Predictions of a model fitted to DFT for materials that may not exist (not calculations)

Q: What does ML-r2SCAN+rVV10 give for La2AuGaTe5 in Cmc2_1, #36?
A: The estimated least direct gap with spin-orbit coupling is 0.21 eV.